Machine-learning estimates, not calculations

Q: What does ML-predicted r²SCAN+rVV10 give for P42/mnm CoGa3(001) on Fm-3m NaBr(100) (remark: this method failed a lab check: work of separation)?
A: The ideal work of separation is 0.39 J m-2.

Task: estimate the ML-predicted r²SCAN+rVV10 result for P212121 KAs(001) on P63/mmc MoTe2(0001).
Answer: ideal work of separation 0.36 J m-2

Task: estimate the ML-predicted r²SCAN+rVV10 result for Ni(001) on LiCl(001) (rock salt structure) (remark: this method failed a lab check: a work of adhesion's change between two substrates).
Answer: ideal work of separation 0.61 J m-2

Q: What does ML-predicted r²SCAN+rVV10 give for a P63mc InN (11-20)/Pm-3m SrZrO3 (100) junction?
A: The ideal work of separation is 2.35 J m-2.

Task: estimate the ML-predicted r²SCAN+rVV10 result for an I4/mmm TaNi2 (001)/Pnma TcP3 (100) junction (remark: this method failed a lab check: work of separation).
Answer: ideal work of separation 3.3 J m-2

Q: What does ML-predicted r²SCAN+rVV10 give for a P6/mmm LaGa2 (10-11)/Pnma AlO2H (100) junction (remark: this method failed a lab check: work of separation)?
A: The ideal work of separation is 0.51 J m-2.

Q: What does ML-predicted r²SCAN+rVV10 give for I4/mmm In(001) on Fm-3m Na2S(111) (remark: this method failed a lab check: work of separation)?
A: The ideal work of separation is 0.38 J m-2.

Task: estimate the ML-predicted r²SCAN+rVV10 result for Pnma NaMgF3(001) on F-43m ZnS(110).
Answer: ideal work of separation 0.76 J m-2

Task: estimate the ML-predicted r²SCAN+rVV10 result for a Fm-3m ScAs (100)/P4/nmm TmOI (001) junction (remark: this method failed a lab check: work of separation).
Answer: ideal work of separation 0.47 J m-2

Task: estimate the ML-predicted r²SCAN+rVV10 result for a P-3m1 TiSe2 (0001)/P63/mmc Li3P (0001) junction (remark: this method failed a lab check: work of separation).
Answer: ideal work of separation 0.63 J m-2

Task: estimate the ML-predicted r²SCAN+rVV10 result for Pm-3m CuAu3(111) on Pm-3m LaSn3(111).
Answer: ideal work of separation 1.97 J m-2

Q: What does ML-predicted r²SCAN+rVV10 give for an I4/mcm CoSn2 (101)/Pmmn Cu3Al (001) junction?
A: The ideal work of separation is 2.05 J m-2.

Q: What does ML-predicted r²SCAN+rVV10 give for a Fd-3m HfW2 (100)/P63/mcm Hf5Ge3 (10-10) junction?
A: The ideal work of separation is 4.4 J m-2.

Q: What does ML-predicted r²SCAN+rVV10 give for a P-6m2 TaN (11-20)/Fm-3m KH (110) junction (remark: this method failed a lab check: work of separation)?
A: The ideal work of separation is 1.36 J m-2.

Q: What does ML-predicted r²SCAN+rVV10 give for Cmcm CaAg(001) on Pm-3m BaMoO3(110)?
A: The ideal work of separation is 1.52 J m-2.

Q: What does ML-predicted r²SCAN+rVV10 give for R-3m Bi(0001) on P63/mmc WB2(0001)?
A: The ideal work of separation is 1.59 J m-2.

Q: What does ML-predicted r²SCAN+rVV10 give for a P6/mmm YB2 (10-11)/Fm-3m YH2 (111) junction?
A: The ideal work of separation is 1.77 J m-2.

Q: What does ML-predicted r²SCAN+rVV10 give for I-42d ZnSnAs2(100) on P63/mmc CuAlO2(10-10)?
A: The ideal work of separation is 0.67 J m-2.

Task: estimate the ML-predicted r²SCAN+rVV10 result for a P-3m1 Co2AlSi2 (11-20)/P63/mmc Co (0001) junction.
Answer: ideal work of separation 4.24 J m-2

Task: estimate the ML-predicted r²SCAN+rVV10 result for a Fm-3m LaMg3 (100)/Fd-3m Bi2Ir2O7 (100) junction.
Answer: ideal work of separation 3.76 J m-2

Q: What does ML-predicted r²SCAN+rVV10 give for a P6/mmm TaB2 (0001)/P63/mcm Hf5Al3N (0001) junction?
A: The ideal work of separation is 4.87 J m-2.

Task: estimate the ML-predicted r²SCAN+rVV10 result for a P4/mmm NbRu (111)/P63/mmc Os (10-11) junction.
Answer: ideal work of separation 5.79 J m-2

Task: estimate the ML-predicted r²SCAN+rVV10 result for a R-3m MgAl2Se4 (0001)/P63/mmc TlInS2 (0001) junction.
Answer: ideal work of separation 0.18 J m-2

Task: estimate the ML-predicted r²SCAN+rVV10 result for R-3c LaAlO3(10-14) on R-3c NdAlO3(11-20).
Answer: ideal work of separation 3.51 J m-2

Task: estimate the ML-predicted r²SCAN+rVV10 result for a P63/mmc Cd (0001)/Pnnm OsP2 (010) junction (remark: this method failed a lab check: work of separation).
Answer: ideal work of separation 1.25 J m-2

Q: What does ML-predicted r²SCAN+rVV10 give for a P63/mmc Sr (0001)/P63/mmc Tm (0001) junction?
A: The ideal work of separation is 1.48 J m-2.

Q: What does ML-predicted r²SCAN+rVV10 give for an I4/mcm Hf2Ge (101)/I41/amd Sn (110) junction?
A: The ideal work of separation is 2.35 J m-2.

Q: What does ML-predicted r²SCAN+rVV10 give for a R3m MoS2 (0001)/R-3m GeSb2Te4 (0001) junction?
A: The ideal work of separation is 0.27 J m-2.

Q: What does ML-predicted r²SCAN+rVV10 give for a C2/m TaAs2 (20-1)/Pnma Cr3C2 (101) junction?
A: The ideal work of separation is 3.04 J m-2.

Q: What does ML-predicted r²SCAN+rVV10 give for Im-3m Ta(110) on P63/mmc CuS(0001)?
A: The ideal work of separation is 4.18 J m-2.

Task: estimate the ML-predicted r²SCAN+rVV10 result for a P4/mmm MnPt (110)/Fd-3m PrPt2 (110) junction.
Answer: ideal work of separation 3.21 J m-2

Task: estimate the ML-predicted r²SCAN+rVV10 result for an I41md NbAs (101)/Fm-3m Pd (100) junction.
Answer: ideal work of separation 3.72 J m-2